Approximate values from a learned model for materials that may not exist:

ML-r2SCAN+rVV10 run on orthorhombic FeP₂(010)/orthorhombic NdBO₃(011) junction (remark: this method failed a lab check) finished: ideal work of separation (W_sep) = 0.46 J m⁻²
ML-r2SCAN+rVV10 run on Cs₃Ba₂SrBi₃ (Amm2) finished: effective hole mass = 1.11 mₑ
ML-r2SCAN and HSE06 run on ordered Sr₂Hf₀.₅Zr₀.₅GeO₆ (P-1) finished: electronic part of the relative permittivity (εel) = 3.89
ML-r2SCAN and r2SCAN+rVV10 run on MgF₂ (R-3m) finished: electronic part of the relative permittivity (εel) = 1.91
ML-r2SCAN run on YOB₄ (2 1 1) (Pbam) finished: work function φ = 3.90 eV
ML-r2SCAN+rVV10 run on non-crystalline Nb₀.₃₂Hf₀.₂₈Se₀.₄ (remark: a learned potential made the glass) finished: Young's modulus of elasticity = 92 GPa
ML-r2SCAN run on amorphous SiO2/HfO2 with an oxide layer of 75% Dy and 25% Ce (remark: a learned potential made the glass; this method failed a lab check; the HfO2 is largely crystalline) finished: ΔVth = -0.437 V
ML-PBEsol run on CsCe₁₂MoO₂₅ (R-3m) finished: estimated band gap = 0.00 eV
ML-r2SCAN run on La₃CuSiSe₇ (P6₃) finished: effective hole mass = 1.42 mₑ
ML-r2SCAN+rVV10 run on non-crystalline gallium aluminum oxynitride (Al/(Ga+Al) = 0.09, N/(N+O) = 0.76) (remark: a learned potential made the glass) finished: Young's modulus of elasticity = 146 GPa
ML-r2SCAN+rVV10 run on Ni(001) coating on V₂C(111) (remark: this method failed a lab check) finished: separation work = 4.30 J m⁻²
ML-r2SCAN+rVV10 run on BaCd₂Sb₂ (P-3m1) finished: estimated band gap = 0.40 eV
ML-r2SCAN run on Y₂MnC₄ (P-1) finished: incompressibility = 122 GPa
ML-HSE06 run on LiSm₂Y₃Sc₂Te₁₁ (P6₃/mcm) finished: electronic part of the relative permittivity (εel) = 8.1
ML-PBEsol run on Nb₄Cr₂C₃P₃ (C2/c) finished: incompressibility = 237 GPa
ML-HSE06+SOC run on In₀.₃₇₅Al₀.₆₂₅As₀.₉₃₇₅Sb₀.₀₆₂₅/In₀.₅₆₂₅Al₀.₄₃₇₅As₀.₃₇₅P₀.₆₂₅ heterojunction, strained to GaAs₀.₇₅P₀.₂₅ (001) (remark: this method failed a lab check) finished: conduction band discontinuity ΔEc (positive if higher in In₀.₅₆₂₅Al₀.₄₃₇₅As₀.₃₇₅P₀.₆₂₅) = 0.04 eV
ML-r2SCAN run on Pd solute in Ta at 700 K finished: intergranular segregation free energy = -0.52 eV
ML-r2SCAN+rVV10 run on monolayer GaS on AuIn2(111) finished: work per unit area to rigidly separate the interface = 0.28 J m⁻²
ML-r2SCAN+rVV10 on a learned potential's paths run on Ga₂BiP (I-42d), vacancy-mediated bismuth self-diffusion, ion charge: 1, path: the easiest finished: migration barrier = 1.73 eV
ML-r2SCAN run on Ac₂TeSeF₂ (P-3m1) finished: average electron effective mass = 0.43 mₑ
ML-r2SCAN+rVV10 with HSE06 band edges run on cubic BaS(100)/cubic InP(100) heterostructure finished: valence band discontinuity ΔEv (positive if higher in BaS) = -1.30 eV
ML-r2SCAN+rVV10 with HSE06 band edges run on Cu(111) on ZnAl2O4(001) (spinel structure) finished: electron injection barrier = 2.64 eV
ML-r2SCAN run on Cs₂S₂O₇ (P-4m2) finished: E_form = -1.79 eV atom⁻¹
ML-r2SCAN+rVV10 run on garnet-type Sr₃Cr₂Ge₃O₁₂, neutral V_Sr defect, Sr-rich limit finished: E_form = 9.12 eV
ML-r2SCAN with HSE06 band edges run on K5NaO2Br2 (Amm2), Na vacancy, in the growth that favours it most (remark: further charges may be stable) finished: energy of defect formation with the Fermi level at the gap centre = 0.56 eV
ML-r2SCAN with HSE06 band edges run on ZnInON (Pca2₁), Cl_O defect (remark: further charges may be stable) finished: charge-state transition level (0/1+) referenced to the VBM = 1.25 eV
ML-r2SCAN run on Gd₃Pd₃Sb₄ (I-43d) (remark: without LO-TO splitting) finished: highest-frequency Γ mode without LO–TO splitting = 175 cm⁻¹
ML-r2SCAN with HSE06's shift run on amorphous Y51Ti30Zr19 oxide (remark: a learned potential made the glass; this method failed a lab check) finished: estimated Tauc band gap = 4.52 eV
ML-r2SCAN+rVV10 run on SrGaAsTe (Cmc21), (110) surface finished: valence band maximum below the vacuum level = 4.59 eV
ML-r2SCAN+rVV10 run on ordered IrSBr₀.₅Cl₀.₅ (Pmm2) finished: E_form = -0.48 eV atom⁻¹
an ML model of a dielectric-dependent hybrid+SOC run on KNb₀.₇₅Ta₀.₂₅O₃/PbHfO₃ heterojunction, strained to Ba₀.₅Ca₀.₅HfO₃ (001) (remark: this method failed a lab check) finished: valence band discontinuity ΔEv (positive if higher in KTa₀.₂₅Nb₀.₇₅O₃) = -0.52 eV
an ML model of a learned potential run on non-crystalline Si₀.₉Mg₀.₁O₁.₉ finished: mass density (ρ) = 2.23 g cm⁻³